Machine-learning estimates, not calculations

When the complex formed by interstitial F and interstitial Be in 4H-silicon carbide is calculated with ML-HSE06, the pairing energy for (Be_i-F_i)⁻¹ formed from Be_i⁰ + F_i⁻¹ (positive = bound) is 0.61 eV. When the complex formed by Ta replacing Zr and Mo replacing Zr in monoclinic zirconia (space group P21/c) is calculated with estimated HSE06, the pairing energy for Fermi energy at mid-gap (positive = bound) is -0.21 eV.